amorphous SiO2/HfO2 with an oxide layer of 75% Ti and 25% Zr; ML-r2SCAN meta-GGA (remark: a learned potential made the glass; this method failed a lab check; the HfO2 is largely crystalline); gate threshold voltage shift -0.07 V
Y2Nb3InTe7Se (space group C2/m); ML-r2SCAN meta-GGA; formation energy per atom -0.9 eV atom⁻¹